Machine-learning estimates for materials that may not exist (not calculations):

Ba3Sr2Zn4Ag2 in P4/mmm / ML-r²SCAN / phonon free energy at 100 K: 2.9 meV/atom
Sr2CuZn5 in Cmcm / ML-r²SCAN / phonon free energy at 100 K: 14.4 meV/atom
CdBeSi2Sb4 in R-3m / ML-r²SCAN / phonon free energy at 100 K: 29.5 meV/atom
Rb2CdNiF6 in Fm-3m / ML-r2SCAN+U / phonon free energy at 100 K: 33.3 meV/atom
Sn3Te2Se in P3m1 / ML-r2SCAN+rVV10 / phonon free energy at 100 K: 5.0 meV/atom
Ag3Sb in Pmmn / ML-r²SCAN / phonon free energy at 100 K: 4.2 meV/atom
Tm2CuO4 in P2_1/c / ML-r2SCAN+U / phonon free energy at 100 K: 55.4 meV/atom
SrSi2O5 in Cmce / ML-r²SCAN / phonon free energy at 100 K: 89.3 meV/atom
ordered BaTe0.2Se0.8 in Immm / ML-r2SCAN+rVV10 / phonon free energy at 100 K: 8.4 meV/atom
Sc3ReO7 in Cmcm / ML-r²SCAN / phonon free energy at 100 K: 66.6 meV/atom
SrAlSnH in P21 / ML-r²SCAN / phonon free energy at 100 K: 62.3 meV/atom
Ti3Nb2H2O10 in Pnma / ML-r2SCAN+U+rVV10 / phonon free energy at 100 K: 94.3 meV/atom
ordered Ba1.5Sr1.5PbN in Pnnm / ML-r2SCAN+rVV10 / phonon free energy at 100 K: 13.8 meV/atom
Hf4Ga2N in Fd-3m / ML-r²SCAN / phonon free energy at 100 K: 30.4 meV/atom
Ra3BAsS7 in Pnma / ML-r2SCAN+rVV10 / phonon free energy at 100 K: 33.4 meV/atom
CaCr2CdO8 in P-1 / ML-r²SCAN / phonon free energy at 100 K: 70.3 meV/atom
Mn3Sn2 in Pnma / ML-r²SCAN / phonon free energy at 100 K: 22.8 meV/atom
carbon disulfide in C2 / ML-r2SCAN+rVV10 / phonon free energy at 100 K: 70.6 meV/atom
gadolinium oxysulfide in P-3m1 / ML-r²SCAN / phonon free energy at 100 K: 46.1 meV/atom
Li3Ga(ScO3)2 in P-1 / ML-r²SCAN / phonon free energy at 100 K: 67.4 meV/atom
Cu2HgGeTe3Se in Cm / ML-r2SCAN+rVV10 / phonon free energy at 100 K: 14.2 meV/atom
La6SO12 in R-3 / ML-r²SCAN / phonon free energy at 100 K: 55.7 meV/atom
NdYBi in F-43m / ML-r2SCAN+rVV10 / phonon free energy at 100 K: 8.2 meV/atom
KGd2Mg2ZrSe7 in C2/c / ML-r2SCAN+rVV10 / phonon free energy at 100 K: 20.1 meV/atom
Ba2FeAs2 in Cmc2_1 / ML-r²SCAN / phonon free energy at 100 K: 14.5 meV/atom
NaNbS6 in Cc / ML-r²SCAN / phonon free energy at 100 K: 40.0 meV/atom
Ni2YSbO6 in P-1 / ML-r²SCAN / phonon free energy at 100 K: 64.7 meV/atom
Cd5Sb4O15 in P-3m1 / ML-r²SCAN / phonon free energy at 100 K: 60.4 meV/atom
SrCaS4 in P4/nbm / ML-r2SCAN+rVV10 / phonon free energy at 100 K: 34.5 meV/atom
Ca2Bi2O5 in P2_1/c / ML-r²SCAN / phonon free energy at 100 K: 45.8 meV/atom
Rh2CrSn in I4/mmm / ML-r²SCAN / phonon free energy at 100 K: 26.9 meV/atom
ordered Rb3Rh2I4.5Cl4.5 in P2_1 / ML-r2SCAN+rVV10 / phonon free energy at 100 K: 13.4 meV/atom